Hf2Pd/Ge(100) interface | ML-r²SCAN with HSE06 band edges (remark: this method failed a lab check) | n-type SBH: 0.44 eV